Cs<sub>4</sub>Ac<sub>3</sub>BiS<sub>8</sub> in R-3m, #166
functional: ML-r²SCAN with spin–orbit coupling
conduction spin splitting coefficient α: 0.0000 eV Å

AgLa5Nb4O18 in Cm
functional: ML-r²SCAN with spin–orbit coupling
conduction spin splitting coefficient α: 0.0640 eV Å

NaSb(PO<sub>4</sub>)<sub>2</sub> in R-3, #148
functional: ML-r²SCAN with spin–orbit coupling
conduction spin splitting coefficient α: 0.0000 eV Å

BaWN3 in C2
functional: ML-r²SCAN with spin–orbit coupling
conduction spin splitting coefficient α: 0.3485 eV Å

S2O3F2 in P-1
functional: ML-r²SCAN with spin–orbit coupling
conduction spin splitting coefficient α: 0.0000 eV Å

MgHfN<sub>2</sub> in Pnma, #62
functional: ML-r²SCAN with spin–orbit coupling
conduction spin splitting coefficient α: 0.0000 eV Å

Bi2BrF5 in P63mc
functional: ML-r²SCAN with spin–orbit coupling
conduction spin splitting coefficient α: 0.3793 eV Å

SiH<sub>3</sub>Cl<sub>3</sub>Te in P2<sub>1</sub>/c, #14
functional: ML-r²SCAN with spin–orbit coupling
conduction spin splitting coefficient α: 0.0000 eV Å